formula	symmetry	functional	theoretical maximum power conversion efficiency of a 0.5 μm thick solar cell from direct absorption [%]
HfAg3CsSe4	P-43m, No. 215	ML-r²SCAN+rVV10 shifted to the HSE06 gap	3.4
MoTl3F8	I-42m, No. 121	ML-r²SCAN+U shifted to the HSE06 gap	0.7
Cd2BaK2S4	C2/m, No. 12	ML-r²SCAN+rVV10 shifted to the HSE06 gap	6.4
Rh2Sn3S3	R-3	ML-r²SCAN shifted to the HSE06 gap	26.7